Machine-learning estimates, not calculations

In on Hf's site next to Li on Hf's site in monoclinic HfO2 (P21/c) was studied in ML-predicted HSE06 (remark: shallow levels aren't counted), where its (2−/4−) thermodynamic transition level above the valence band edge equals 2.13 eV.